Surrogate-model predictions (not first-principles results)

With ML-r2SCAN, we obtain for orthorhombic SrScCuSe₂S (#63) a hydrostatic bulk modulus of 61 GPa.
Calculations on monoclinic NiRh₃Te₄ (#6) with ML-r2SCAN yield an interband ε2 (1.25 eV) of 26.